Machine-learning estimates, not calculations

compound & symmetry & case & method & remark & result \\
\hline
α-quartz SiO$_{2}$ & - & (Br$_\text{O}$ + K$_\text{i}$) complex & ML-HSE06 & shallow levels aren't counted & transition level below conduction band (0/-2) 0.33 eV \\
monoclinic ZrO2 & P21/c & Na on Zr's site next to interstitial Li & estimated HSE06 & shallow levels aren't counted & transition level below conduction band (+2/0) 4.72 eV \\
alpha-Al2O3 & R-3c & Te on O's site next to interstitial H & surrogate HSE06 & shallow levels aren't counted & transition level below conduction band (+2/+1) 6.59 eV \\
bixbyite In2O3 & Ia-3 & Sn on In's site next to interstitial Cu & surrogate HSE06 & shallow levels aren't counted & transition level below conduction band (+3/+2) 1.57 eV \\
rutile GeO2 & P42/mnm & interstitial C next to interstitial Fe & ML-HSE06 & shallow levels aren't counted & transition level below conduction band (+6/+4) 3 eV \\